Neural-network predictions for real and hypothetical materials (not calculations).

Task: estimate the ML-r2SCAN result for the (011) facet of triclinic MgAg$_2$CuV$_2$O$_8$ in P-1 (from the bulk band edges).
Answer: ionization potential (IP) 6.13 eV

Task: estimate the ML-r2SCAN result for the (001) facet of triclinic CrOF in P-1 (from the bulk band edges).
Answer: ionization potential (IP) 6.96 eV

Q: What does ML-HSE06 give for the (100) facet of tetragonal ordered Cs$_{2.5}$K$_{2.5}$Mo$_4$AsO$_{16}$ in P-4 (from the bulk band edges)?
A: The ionization potential (IP) is 6.70 eV.

Task: estimate the ML-HSE06 result for the (010) facet of orthorhombic Al$_2$TaSbO$_8$ in Cmmm (from the bulk band edges).
Answer: ionization potential (IP) 8.58 eV

Q: What does ML-r2SCAN give for the (01-11) facet of trigonal Pb$_5$Bi$_2$Te$_8$ in P-3m1 (from the bulk band edges)?
A: The ionization potential (IP) is 4.80 eV.

Q: What does ML-r2SCAN give for the (20-1) facet of monoclinic scandium dioxide (ScO$_2$) in C2/m (from the bulk band edges)?
A: The ionization potential (IP) is 6.40 eV.

Task: estimate the ML-HSE06 result for the (101) facet of orthorhombic chromium antimony trisulfide (CrSbS$_3$) in Pnma (from the bulk band edges).
Answer: ionization potential (IP) 5.45 eV

Q: What does ML-r2SCAN give for the (001) facet of tetragonal K$_3$BAs$_2$ in P4$_2$/mnm (from the bulk band edges)?
A: The ionization potential (IP) is 2.33 eV.

Q: What does ML-r2SCAN give for the (10-1) surface of Sr2SmSbO6 in P21/c (from the bulk band edges) (remark: 4f levels left out)?
A: The ionization potential (IP) is 6.08 eV.

Task: estimate the ML-HSE06 result for the (0001) facet of rhombohedral Gd$_2$ZnSnO$_6$ in R-3 (from the bulk band edges).
Answer: ionization potential (IP) 6.43 eV

Task: estimate the ML-HSE06 result for the (100) facet of cubic ordered In$_{0.75}$Al$_{0.25}$Sb in P-43m (from the bulk band edges).
Answer: ionization potential (IP) 4.65 eV

Task: estimate the ML-r2SCAN+rVV10 result for the (10-14) facet of rhombohedral Li$_2$CaGe$_2$Te$_4$ in R-3m (from the bulk band edges).
Answer: ionization potential (IP) 4.62 eV

Q: What does ML-HSE06 give for the (203) facet of tetragonal LiCaSb in P4/nmm (from the bulk band edges)?
A: The ionization potential (IP) is 3.57 eV.

Q: What does ML-HSE06 give for the (100) surface of O2Ge in Pnma (from the bulk band edges)?
A: The ionization potential (IP) is 9.78 eV.

Task: estimate the ML-HSE06 result for the (101) facet of orthorhombic AsVO$_5$ in Pnma (from the bulk band edges).
Answer: ionization potential (IP) 9.65 eV

Task: estimate the ML-HSE06 result for the (110) facet of orthorhombic molybdenum trioxide (MoO$_3$) in Cmcm (from the bulk band edges).
Answer: ionization potential (IP) 8.62 eV

Q: What does ML-HSE06 give for the (110) facet of tetragonal SrGeN$_2$ in I-42d (from the bulk band edges)?
A: The ionization potential (IP) is 4.48 eV.

Task: estimate the ML-r2SCAN result for the (31-1) facet of monoclinic ordered Ag$_6$BiTe$_{5.5}$S$_{4.5}$ in Cc (from the bulk band edges).
Answer: ionization potential (IP) 5.27 eV

Q: What does ML-HSE06 give for the (102) facet of tetragonal AmSc$_3$Bi$_2$O$_9$ in I-42d (from the bulk band edges)?
A: The ionization potential (IP) is 5.33 eV.

Task: estimate the ML-HSE06 result for the (100) facet of orthorhombic SnZnS$_2$ in Pmn2$_1$ (from the bulk band edges).
Answer: ionization potential (IP) 5.47 eV

Q: What does ML-HSE06 give for the (01-12) facet of rhombohedral BaSr$_8$As$_6$ in R-3 (from the bulk band edges)?
A: The ionization potential (IP) is 3.44 eV.

Task: estimate the ML-HSE06 result for the (010) facet of monoclinic KSbSe$_2$ in C2/c (from the bulk band edges).
Answer: ionization potential (IP) 4.47 eV

Q: What does ML-r2SCAN give for the (0001) facet of rhombohedral Sr$_3$Ce$_3$NpN$_8$ in R-3m (from the bulk band edges)?
A: The ionization potential (IP) is 2.11 eV.

Q: What does ML-r2SCAN+rVV10 give for the (010) facet of orthorhombic Tb$_2$Y$_4$Zn$_2$HgS$_{12}$ in Amm2 (from the bulk band edges) (remark: 4f levels left out)?
A: The ionization potential (IP) is 6.27 eV.

Task: estimate the ML-HSE06 result for the (001) facet of monoclinic IrLa$_2$CrO$_6$ in P2$_1$/c (from the bulk band edges).
Answer: ionization potential (IP) 3.64 eV

Q: What does ML-r2SCAN+rVV10 give for the (100) surface of Na2SeBr6 in P4/mnc (from the bulk band edges)?
A: The ionization potential (IP) is 6.97 eV.

Task: estimate the ML-r2SCAN+rVV10 result for the (20-1) facet of monoclinic AgZnInO$_3$ in Cm (from the bulk band edges).
Answer: ionization potential (IP) 5.65 eV

Q: What does ML-HSE06 give for the (112) facet of monoclinic Sn$_2$VO$_5$ in C2/c (from the bulk band edges)?
A: The ionization potential (IP) is 5.46 eV.

Q: What does ML-HSE06 give for the (110) facet of monoclinic YIn$_2$GaS$_6$ in C2/c (from the bulk band edges)?
A: The ionization potential (IP) is 6.97 eV.

Task: estimate the ML-HSE06 result for the (110) facet of monoclinic rubidium lanthanum tungstate (RbLaW$_2$O$_8$) in C2/m (from the bulk band edges).
Answer: ionization potential (IP) 6.97 eV

Task: estimate the ML-r2SCAN+rVV10 result for the (112) facet of tetragonal ordered Hg$_{0.5}$Mg$_{0.5}$S in P-4m2 (from the bulk band edges).
Answer: ionization potential (IP) 6.27 eV

Q: What does ML-r2SCAN give for the (101) facet of orthorhombic AgMg$_4$ScS$_6$ in Fddd (from the bulk band edges)?
A: The ionization potential (IP) is 5.18 eV.